We used a machine-learned model to estimate what the named method would give for every value below; these are not calculations or measurements. Some random noise has been added.

Density functional theory with ML-HSE06 puts the neutral binding energy (referenced to the two isolated neutral defects, positive if pairing is favoured) for Sb substituting for Si and Zn occupying one Si site in adjacent positions in the SiGe lattice at 1.2 eV.
Our ML-r2SCAN estimate of the energy of segregation (dopant at the optimal interface site minus dopant in the semiconductor) for Fe at an interstitial site sitting between the Yb3Ge5 (AlB2 type with ordered vacancies) film and the Si(111) surface (remark: an idealized interface) is -0.9 eV.
Within the ML-r2SCAN+rVV10 approximation, the interfacial work of separation (both surfaces relaxed, impurity retained by the one that binds it more strongly) for B-type pentoxide-type Ta2O5(111) coated with Ir(111), with Cl at a dose of 2.0e14 cm^-2 at the boundary (remark: this method failed a lab check: a work of adhesion's change between two substrates) takes the value 0.4 J/m2.
Checked the ML-r2SCAN separation energy per unit area (after relaxation, impurity kept on the side that minimizes the energy) for a layer of Cu(001) on a substrate of C40-type TaSi2(0001) with Al at 5.1 atoms per nm² sandwiched between them (remark: not checked against measurements) and got about 3.17 J/m2.
